{"compound": "tetragonal Hf3Te2(001) deposited on tetragonal PbTiO3(210)", "method": "ML-r2SCAN+rVV10", "remark": "this method failed a lab check", "interface separation energy [J/m^2]": 0.49}
{"compound": "Ba3Au2Al4", "space_group": "C2/m", "method": "ML-DFT (r2SCAN)", "unscreened plasma frequency [eV]": 2.90}
{"compound": "P42/mnm IrO2(101) on R-3c BF3(01-12)", "method": "ML-r2SCAN+rVV10", "remark": "this method failed a lab check", "interface separation energy [J/m^2]": 1.00}
{"compound": "amorphous 50.9TiO2–24.2Y2O3–24.8WO3 (mol%)", "method": "ML-r2SCAN with HSE06's shift", "remark": "a learned potential made the glass; this method failed a lab check", "estimated E_Tauc [eV]": 4.19}
{"compound": "trigonal IrAlGaO6", "space_group": "#163", "method": "ML-r2SCAN and HSE06", "static dielectric constant κ": 21.0}
{"compound": "CuInSiS4", "space_group": "Cmcm", "method": "ML-r2SCAN and r2SCAN+rVV10", "electronic contribution to the dielectric constant": 6.89}
{"compound": "P-31m BaSb2O6(10-11) on Fm-3m GeTe(110)", "method": "ML-r2SCAN+rVV10 with HSE06 band edges", "VBM of BaSb2O6 relative to GeTe [eV]": -4.24}
{"compound": "cubic Bi3Tl", "space_group": "#221", "method": "ML-r2SCAN+rVV10", "modulus of rigidity [GPa]": 9.4}
{"compound": "In0.1875Al0.125Ga0.6875As/In0.3125Al0.6875As0.875Sb0.125, (001) orientation, at the in-plane lattice constant of InP", "method": "ML-HSE06+SOC", "remark": "this method failed a lab check", "VBM of In0.1875Al0.125Ga0.6875As relative to In0.3125Al0.6875As0.875Sb0.125 [eV]": 0.21}
{"compound": "cubic BeCo2Si", "space_group": "#225", "method": "ML-r2SCAN+rVV10", "estimated band gap [eV]": 0.00}
{"compound": "SnNi3", "space_group": "R-3m", "system": "(0001) surface", "method": "ML-DFT (r2SCAN)", "DFT-r2SCAN adsorption energy of atomic sulfur [eV]": -1.80}
{"compound": "ScZn12/GaN(0001) interface", "method": "ML-DFT (r2SCAN)", "interfacial energy [J/m^2]": 1.06}
{"compound": "tetragonal GaGeSiP", "space_group": "#111", "method": "ML-r2SCAN+rVV10", "remark": "without LO-TO splitting", "highest phonon wavenumber at q = 0 (without LO–TO splitting) [cm^-1]": 448}
{"compound": "amorphous 27.4B2O3–38.2SiO2–34.4ZnO (mol%)", "method": "ML-DFT (r2SCAN)", "remark": "a learned potential made the glass", "static dielectric constant": 5.58}
{"compound": "InxGa1−xP (x = 0.1875)/AlAs, (001) orientation, at the in-plane lattice constant of GaAs", "method": "ML-HSE06+SOC", "remark": "this method failed a lab check", "VBM of In0.1875Ga0.8125P relative to AlAs [eV]": 0.21}
{"compound": "orthorhombic GaInN2", "space_group": "#26", "system": "nitrogen antisite on the indium site", "method": "ML-DD-RSH-CAM", "remark": "further charges may be stable", "E(-1/0) - E_VBM [eV]": 1.93}
{"compound": "VMo4Al", "space_group": "C2/m", "method": "ML-PBEsol+SOC", "ρ(300 K) [μΩ-cm]": 36.7}
{"compound": "HfTe4", "space_group": "P4/mcc", "system": "(210) surface", "method": "ML-DFT (r2SCAN)", "surface energy σ [J/m^2]": 0.23}
{"compound": "BL Mg2La2Te5", "method": "ML-r2SCAN+rVV10", "remark": "this method failed a lab check", "separation work [J/m^2]": 0.302}
{"compound": "orthorhombic AlGaN2(100) [wurtzite (11-20)] deposited on cubic ScNiSb(110)", "method": "ML-r2SCAN+rVV10", "remark": "this method failed a lab check", "interface separation energy [J/m^2]": 1.73}
{"compound": "triclinic Mg15PbSe8S8", "space_group": "#1", "method": "ML-DFT (r2SCAN)", "bulk modulus B0 [GPa]": 53}
{"compound": "trigonal TiCr2NaSe6", "space_group": "#164", "system": "chromium–titanium anti-site defect pair, charge: 0", "method": "ML-r2SCAN+rVV10", "formation energy of a pair of neighbouring anti-site defects [eV]": -0.02}
{"compound": "Pd(111)/ML PbI2", "method": "ML-r2SCAN+rVV10", "unrelaxed interfacial cleavage energy [J/m^2]": 1.11}
{"compound": "Im-3m Li(111) on R-3m AgScO2(01-12)", "method": "ML-r2SCAN+rVV10", "remark": "this method failed a lab check", "interface separation energy [J/m^2]": 1.90}